Rough figures, taken from calculations and perturbed at random

{"compound": "InP", "space_group": "F-43m", "system": "K interstitial [+1], zinc-blende", "method": "approximate HSE06", "migration barrier (in all three dimensions) [eV]": 0.99}
{"compound": "2H-AlN", "system": "missing Al atom beside Si in place of one Al atom", "method": "approximate HSE06", "remark": "v_Al can rearrange into a lower defect", "E_B (neutral) [eV]": 4.1}
{"compound": "polar orthorhombic HfO2", "system": "Mg on Hf's site next to Mg on Hf's site", "method": "approximate HSE06", "remark": "Mg_Hf–Mg_Hf(-4) may not be converged", "transition level above valence band (-2/-4) [eV]": 1.98}
{"compound": "4H-SiC", "system": "nearest-neighbour pair of P occupying one Si site and a single N interstitial", "method": "approximate HSE06", "transition level above valence band (+2/+1) [eV]": 0.12}
{"compound": "monoclinic ZrO2", "space_group": "P21/c", "system": "F_O-V_O pair", "method": "approximate HSE06", "binding energy when E_F lies at the conduction band's bottom [eV]": 0.5}
{"compound": "HfZrO4", "space_group": "Pc", "system": "interstitial N in charge state -3, ordered ferroelectric", "method": "approximate HSE06", "migration barrier (along [1 0 0]) [eV]": 1.17}
{"compound": "bixbyite In2O3", "system": "substitutional fluorine on the oxygen sublattice next to nitrogen on the oxygen site", "method": "approximate HSE06", "energy gain upon F_O(+1) + N_O(+1) → F_O–N_O(+2) [eV]": 0.13}
{"compound": "ZnO", "space_group": "P63mc", "system": "Si migration by the vacancy mechanism, wurtzite, on Zn's site, paired with a vacancy of Zn, charge 0", "method": "approximate HSE06", "hopping barrier for long-range diffusion (within the (0 0 1) plane) [eV]": 2.22}
{"compound": "SnO2", "system": "Ru interstitial carrying total charge +3, rutile, unpaired electrons: 1", "method": "approximate HSE06", "remark": "r2SCAN's barrier changed by -0.32 eV from the smaller supercell to the larger, so it may not be converged in the cell's size; If the spin changes on the way, to 3 unpaired electrons, the barrier in r2SCAN could be as low as 1.95 eV; If the spin changes on the way, to 3 unpaired electrons, the barrier in HSE06 could be as low as 2.03 eV", "migration barrier (along [1 -1 0]) [eV]": 1.65}
{"compound": "2H-WS2", "space_group": "P63/mmc", "system": "nitrogen on the sulfur site next to rhenium substituting for tungsten", "method": "approximate HSE06", "remark": "the donor level of Re_W is probably too deep", "binding energy evaluated at the valence band's top [eV]": 0.29}
{"compound": "α-quartz SiO2", "system": "single Ga atom replacing Si and Li at an interstitial site side by side", "method": "approximate HSE06", "remark": "Ga_Si–Li_i can rearrange into a lower defect", "pair binding energy at total charge 0 [eV]": 1.16}
{"compound": "zinc-blende AlAs", "system": "diffusing Fe interstitials with charge 0, unpaired electrons: 2", "method": "approximate r2SCAN", "hopping barrier for long-range diffusion (in all three dimensions) [eV]": 1.11}
{"compound": "InGaZnO4", "space_group": "P2/m", "system": "single Zn vacancy and the Sn_Ga substitutional defect side by side, an ordered alloy", "method": "approximate HSE06", "remark": "the host may rearrange around v_Zn(0)", "neutral binding energy [eV]": 2.91}
{"compound": "zinc-blende ZnSe", "system": "substitutional Cu on the Zn sublattice diffusing with a Zn vacancy, q = -2, unpaired electrons: 1", "method": "approximate r2SCAN", "diffusion barrier (in all three dimensions) [eV]": 1.2}
{"compound": "wurtzite GaN", "system": "complex of the F interstitial and Zn at a site normally held by Ga at nearest-neighbour separation", "method": "approximate HSE06", "remark": "Zn_Ga–F_i can rearrange into a lower defect", "transition level above valence band (0/-1) [eV]": 1.21}
{"compound": "hafnon, HfSiO4", "system": "Si at a site normally held by Hf paired with the Al_Si substitutional defect at nearest-neighbour distance", "method": "approximate HSE06", "remark": "Al_Si–Si_Hf can rearrange into a lower defect", "E(-2/-3) − E_VBM [eV]": 5.91}